Machine-learning estimates for real and hypothetical materials (not calculations):

When the Ba1 In4 O7 (100) surface (#15) is calculated with an ML model of the study of adsorption in HSE06+D4 (starting from r2SCAN+rVV10's structures), the ΔE$_{ads}$ of S (HSE06-D4) is 0.04 eV.
When NbGe21MoSe32 (Immm) is calculated with ML-r²SCAN, the ρ(300 K) is 150 μΩ·cm.
When the B1 Pd1 Zr4 (101) surface (#97) is calculated with ML-r²SCAN, the surface energy per unit area is 1.82 J/m2.
We ran ML-r²SCAN on Cs1 Li3 Te2 (#12) and found that its predicted band gap E$_g$ is 2.85 eV.
When Rh3Te2 on Ge(111) is calculated with ML-r2SCAN with HSE06 band edges (remark: this method failed a lab check), the n-SBH is 0.67 eV.
We ran ML-r2SCAN with HSE06's shift on (Al$_2$O$_3$)$_{0.73}$(Ga$_2$O$_3$)$_{0.15}$(Y$_2$O$_3$)$_{0.12}$ glass (remark: a learned potential made the glass; this method failed a lab check) and found that its predicted band gap energy by the Tauc method is 5.12 eV.
We ran ML-HSE06+D3 on Br8 K1 Sr2 Y1 (#10) and found that its ΔE$_f$ is -2.16 eV atom⁻¹.
When SrCaU2O8 (P21/m) is calculated with ML-r²SCAN, the electron band mass is 9.7 m_e.
We ran ML-r2SCAN+rVV10 on Br2 I4 Rb2 Tc1 (#12) and found that its electron band mass is 3.3 m_e.
When Tl in Pt at 600 K is calculated with ML-r²SCAN, the Gibbs free energy of grain boundary segregation is -0.45 eV.
When Cu3 Na1 Te2 (#80) is calculated with ML-HSE06 with spin-orbit coupling, the predicted band gap E$_g$ is 1.08 eV.
When interstitial Na in NaNbO3 (P4/mbm) is calculated with ML-r2SCAN+rVV10 with HSE06 band edges (remark: further charges may be stable), the (−1/0) level relative to the valence band maximum is 3.40 eV.
When helvine (Be$_3$Mn$_4$Si$_3$O$_{12}$S) (absolute temperature 300 K) is calculated with ML-r2SCAN+U, the lattice thermal conductivity κ$_l$ in the absence of isotopic disorder is 12.3 W m⁻¹ K⁻¹.
We ran ML-r2SCAN+rVV10 on the BaWO$_4$(001)/Sn(100) interface (remark: this method failed a lab check) and found that its interfacial work of separation is 0.35 J/m2.
When the Ir1 Sb1 Si1 (010) surface (#61) is calculated with ML-r²SCAN, the surface energy per unit area is 1.38 J/m2.
When the (01-12) surface of LaCoF6 (R-3) is calculated with ML-r²SCAN, the VBM depth below vacuum is 8.08 eV.
We ran ML-r2SCAN with HSE06's shift on (Al$_2$O$_3$)$_{0.77}$(SiO$_2$)$_{0.142}$(ZrO$_2$)$_{0.088}$ glass (remark: a learned potential made the glass; this method failed a lab check) and found that its predicted band gap energy by the Tauc method is 5.76 eV.
When a neutral Ni vacancy in Ca4SiNi4Ge7 (P21/m) (Ni-rich) is calculated with ML-r²SCAN, the E$_{form}$ is 1.18 eV.
We ran ML-r²SCAN on the Ru4 Si1 Y2 (001) surface (#63) and found that its workfunction is 3.48 eV.
We ran ML-r2SCAN+rVV10 on amorphous La66Al17Hf11Te6 oxynitride with 22% N (remark: a learned potential made the glass) and found that its elastic modulus (E) is 85 GPa.
When the Al-terminated AlB$_2$(0001)/Pb(111) interface is calculated with ML-r2SCAN+rVV10 (remark: this method failed a lab check), the interfacial work of separation is 1.07 J/m2.
When AuHfNIn (Pc) is calculated with ML-r2SCAN+rVV10, the ΔE$_f$ is -0.96 eV atom⁻¹.
We ran ML-r²SCAN on W$_{16}$Co$_{12}$Si$_{47}$P$_{25}$ glass (remark: a learned potential made the glass; the modulus is about 15% above a fully relaxed glass's) and found that its elastic modulus (E) is 142 GPa.
We ran ML-r²SCAN on Ga1 Hf2 Si2 (#156) and found that its plasma frequency is 4.19 eV.